Estimates for ideal, clean interfaces

Formula; Method; Ideal work of separation [J/m2]
rhombohedral MgPSe3(0001)/rhombohedral YOF(0001); ML-r2SCAN+rVV10; 0.37
cuprite Cu2O(111)/tetragonal Ba2CaWO6(101); ML-r2SCAN+rVV10; 1.12